Predictions of a model fitted to DFT for possibly hypothetical materials (not first-principles results):

Crystal; Functional; Interfacial energy per unit area (γ_int) [J/m2]
Bi in contact with AlN(0001); ML-r²SCAN; 2.00